Estimates for ideal, clean interfaces

- cubic CsPbBr3(100)/Li3NbO4(100): surrogate r²SCAN+rVV10 interfacial work of separation 0.4 J/m^2
- Pmmn TaNi3(010) on R-3m B6As(10-11): surrogate r²SCAN+rVV10 (remark: this method failed a lab check: work of separation) interfacial work of separation 4.3 J/m^2
- ThCu2P2(10-11)/Bi2O3(10-1): surrogate r²SCAN+rVV10 interfacial work of separation 0.8 J/m^2
- Ta2Si(101)/MgPd(100): surrogate r²SCAN+rVV10 interfacial work of separation 4 J/m^2
- NbO(100)/Cr(110): surrogate r²SCAN+rVV10 interfacial work of separation 3.5 J/m^2
- Nb3Pt(110)/Mg(10-10): surrogate r²SCAN+rVV10 interfacial work of separation 3.1 J/m^2
- Pt(100)/FeAl6(001): surrogate r²SCAN+rVV10 interfacial work of separation 5.7 J/m^2
- Yb(110)/CoSi2(111): surrogate r²SCAN+rVV10 interfacial work of separation 2.8 J/m^2
- Hf(10-11)/KLaO2(0001): surrogate r²SCAN+rVV10 (remark: this method failed a lab check: work of separation) interfacial work of separation 0.3 J/m^2
- Ho(0001)/Cu3Au(100): surrogate r²SCAN+rVV10 interfacial work of separation 3.3 J/m^2
- Pm-3m PaIr3(111) on I4/mcm CuAl2(110): surrogate r²SCAN+rVV10 interfacial work of separation 3.9 J/m^2
- Im-3m Fe(100) on I4/mmm Na2HgO2(001): surrogate r²SCAN+rVV10 (remark: this method failed a lab check: work of separation) interfacial work of separation 1.3 J/m^2